Crystal  Space group  Theory  Bulk modulus K [GPa]
Si13Nb3C16  Cmce  ML-GGA-PBEsol  238
Zr4Sc2Bi3P3  P-43m  ML-r²SCAN  96
Li2Pd3Tl  R-3m  ML-r²SCAN  88
Ti6RuC7  P-6m2  ML-r²SCAN  278
Nb3AsS3  P63/m  ML-r²SCAN  89
In2MnGaTe5  Cmc21  ML-r²SCAN  21.5
CaIr6In5  Cmmm  ML-r²SCAN  182
SeBr  C2/m  ML-r2SCAN+rVV10  15.9
Sr2AuB  P21/m  ML-r²SCAN  34.6
La2Pt4Al3Ag  P-4m2  ML-r²SCAN  121
LiGaS2  I-42d  ML-r2SCAN+rVV10  49.7
Cu2NiSnO4  P2/m  ML-r2SCAN+U  149
HfZrGeB  P-6m2  ML-r²SCAN  145
SrNi2TeO6  R3  ML-r2SCAN+U  138
InTeSe3  P21/c  ML-r2SCAN+rVV10  22.9
Ca6Mg2RuPt6  C2  ML-r²SCAN  78